ML-DFT (r2SCAN) predicts that ZnCo₂Pd₅ in R3̄m has a plasma energy ħω_p of 5.28 eV.
ML-DFT (r2SCAN) predicts that Ba3Nb5Fe18P9 in P4/mmm has an estimated band gap of 0.00 eV.